Calculated results with some random noise added

1. HfZrO4 (space group Pc), gallium substituting for hafnium next to substitutional tantalum on the hafnium sublattice, an ordered alloy: approximate HSE06 (remark: some electrons of Ga_Hf–Ta_Hf(-4) may be the host's own; some electrons of Ga_Hf–Ta_Hf(-5) may be the host's own; Ga_Hf–Ta_Hf(-5) may not be converged; the host may rearrange around Ga_Hf–Ta_Hf(-5); the host may rearrange around Ga_Hf–Ta_Hf(-4)) energy of the -4/-5 transition above the valence band top 6.05 eV
2. alpha-Al2O3 (space group R-3c), Y-on-Al substitution in the first coordination shell of the Cl-on-O substitution: approximate HSE06 (remark: the host may rearrange around Cl_O–Y_Al(-1)) +1/-1 level relative to the VBM 7.57 eV
3. 2H-AlN, Zn_Al substitutional defect as a nearest neighbour of C at a site normally held by N: approximate HSE06 (remark: C_N–Zn_Al(+3) has rearranged away from the named sites) +3/0 thermodynamic level (from VBM) 1.35 eV
4. AlAs (space group F-43m), lanthanum hopping via vacancies, zinc-blende, on Al's site, paired with a vacancy of Al, charge -3: approximate r2SCAN migration barrier (in all three dimensions) 2.86 eV
5. beta-Si3N4 (space group P63/m), P on the Si site paired with P replacing a Si atom: approximate HSE06 (remark: some electrons of P_Si–P_Si(-4) may be the host's own; P_Si–P_Si(-4) may not be converged; some electrons of P_Si(-3) may be the host's own) binding energy (attraction positive) for P_Si(-3) + P_Si(-1) → P_Si–P_Si(-4) -0.59 eV
6. HfO2 (space group Pca21), F on O's site next to a vacancy of Hf: approximate HSE06 (remark: F_O–v_Hf can rearrange into a lower defect) energy of the -1/-3 transition below the conduction band bottom 4.49 eV
7. BN (space group F-43m), nearest-neighbor pair of a Si atom occupying a B site and C in place of one B atom: approximate HSE06 binding energy (positive if they attract) (between neutral defects) 2.52 eV
8. α-GaN, single C atom replacing N in the first coordination shell of the F_N substitutional defect: approximate HSE06 +1/-1 charge-state transition energy above the VBM 3.17 eV